ML-r2SCAN+rVV10 predicts that RbBi₃Se₅ (space group Pnma) has an estimated band gap of 1.29 eV.

ML-r2SCAN predicts that MnMgGe (space group Pnma) has a free-carrier plasma frequency of 1.90 eV.

ML-r2SCAN+rVV10 with HSE06 band edges gives C2/m Ga4GeO8(20-1) on F-43m SiGe(110) a valence band discontinuity ΔE_v (positive if higher in Ga₄GeO₈) of -3.69 eV.

ML-r2SCAN gives BaTe2C (space group P21) a shear elastic modulus of 8.8 GPa.

ML-r2SCAN predicts that the (110) surface of Co2MgSi (space group Fm-3m) has a work function φ of 4.32 eV.

ML-r2SCAN gives the (0001) surface of Tl₄CCl₃ (space group R3̄m) a specific surface energy of 0.09 J/m².

ML-r2SCAN predicts that a neutral Sr vacancy in Sr4In4TeO13 (space group C2/c) (Sr-rich) has a defect formation enthalpy ΔH_f of 9.59 eV.

ML-r2SCAN predicts that a Ti₂Cu₃/ZnO(101̄0) stack has an interfacial energy γ of -1.95 J/m².

ML-r2SCAN with HSE06's shift gives amorphous Te-Ge-As-Se (23 at.% Ge, 22 at.% As and 10 at.% Se, balance Te) (remark: a learned potential made the glass; this method failed a lab check) an estimated Tauc optical gap of 0.72 eV.

ML-PBEsol + SOC gives Sr₂SnGe₂ (space group P4/mbm) a room-temperature resistivity of 48 uOhm cm.

an ML model of a learned potential gives amorphous silicon scandium oxide (Sc/(Si+Sc) = 0.35) a specific mass of 2.65 g/cc.

ML-r2SCAN gives HfFeAl₅ (space group P4/mmm) a bulk modulus K of 114 GPa.